Rough figures, taken from calculations and perturbed at random

[approximate HSE06] 3C-SiC, vacant silicon site beside an O_C substitution (remark: v_Si can rearrange into a lower defect): binding energy (positive if they attract) (O_C(+1) + v_Si(-1) → O_C–v_Si(0)) = 4.54 eV
[approximate HSE06] α-Al2O3, F_O substitutional defect and Hf occupying one Al site on neighbouring sites: complex binding energy, F_O(+1) + Hf_Al(-1) → F_O–Hf_Al(0) = 1.44 eV
[approximate HSE06] monoclinic HfO2, In_Hf substitution paired with a S_O substitution (remark: a level of In_Hf–S_O may be missing): transition level above valence band (+1/-1) = 1.74 eV
[approximate HSE06] wurtzite GaN (space group P63mc), vacant N site beside a Fe_Ga substitution: association energy for Fe_Ga(0) + v_N(+2) → Fe_Ga–v_N(+2) = 0.29 eV